These calculated values have been blurred a little, so none is exact

compound, space group, case, theory, remark, result
BeO, P63mc, "Pd migration by the interstitial mechanism, wurtzite, charge +2", approximate DFT-r2SCAN, -, migration barrier for 3D percolation 1.55 eV
C, Fd-3m, "diffusion of interstitial Br, diamond-cubic, q=-1", approximate DFT-r2SCAN, "r2SCAN's barrier changed by +0.36 eV from the smaller supercell to the larger, so it may not be converged in the cell's size", migration barrier for 3D percolation 5.59 eV
SiC, P6_3mc, "diffusion of interstitial P, 4H, q=+3", approximate DFT-r2SCAN, -, migration barrier in the (0 0 1) plane 1.67 eV
baddeleyite-type HfO2, -, S at the O position next to Nb at the Hf position, approximate DFT-HSE06, a level of Nb_Hf–S_O may be missing, (+5/+3) level relative to the valence band maximum 1.22 eV
Ge-I, -, P substitutional next to a P substitutional, approximate DFT-HSE06, -, complex binding energy for neutral pair from neutral constituents (isolated defects minus complex) 0.77 eV
ZrSiO4, I41/amd, P on Si's site, approximate DFT-HSE06, -, (+1/−1) level relative to the valence band maximum 5.37 eV
InGaZnO4, P2/m, "Zn vacancy next to Si at the Ga position, alloy with ordered site occupancy", approximate DFT-HSE06, the host may rearrange around Si_Ga–v_Zn(+2); a lower state of Si_Ga–v_Zn(+2) may be missing; the host may rearrange around v_Zn(+1); a lower state of v_Zn(+1) may be missing, complex binding energy for (Si_Ga-V_Zn) (q = +2) formed from Si_Ga (q = +1) + V_Zn (q = +1) (isolated defects minus complex) -0.14 eV
α-Al2O3, R-3c, C on Al's site next to Mg on Al's site, approximate DFT-HSE06, -, complex binding energy for (C_Al-Mg_Al) (q = +3) formed from C_Al (q = +2) + Mg_Al (q = +1) (isolated defects minus complex) 1.15 eV
wurtzite GaN, -, Si at the Ga position next to O at the N position, approximate DFT-HSE06, -, (+2/0) level relative to the valence band maximum 3.03 eV
monoclinic ZrO2, P21/c, Ge on Zr's site next to Ta on Zr's site, approximate DFT-HSE06, some electrons of Ge_Zr–Ta_Zr(-2) may be the host's own, (−1/−2) level relative to the valence band maximum 5.78 eV
diamond cubic Si, Fd-3m, Sb substitutional next to an As substitutional, approximate DFT-HSE06, -, complex binding energy for (As_Si-Sb_Si) (q = +1) formed from As_Si (q = +1) + Sb_Si (q = +1) + e⁻ (isolated defects minus complex) -0.03 eV
MgO, Fm-3m, "V_Mg-mediated Al_Mg diffusion, rock-salt, q=-1", approximate DFT-r2SCAN, -, migration barrier for 3D percolation 2.18 eV